Surrogate-model predictions for known or invented materials (not simulated directly).

formula, symmetry, system, theory, remark, result
CrInTe₃(010) slab, Cmc2₁, from the bulk band edges, ML-r2SCAN+rVV10, -, ionization energy 5.10 eV
glassy Li₀.₈₉Y₀.₁₁O₀.₆₁, -, -, ML-r2SCAN with HSE06's shift, a learned potential made the glass; this method failed a lab check, predicted Tauc optical gap 5.07 eV
glassy Ta₀.₇₁Si₀.₂₃P₀.₀₆O₂.₃₈₅, -, -, ML-r2SCAN with HSE06's shift, a learned potential made the glass; this method failed a lab check, predicted Tauc optical gap 4.85 eV
TiN(001)/scheelite-structured CaWO₄(112) interface, -, -, ML-r2SCAN+rVV10, this method failed a lab check, work of separation 0.83 J/m^2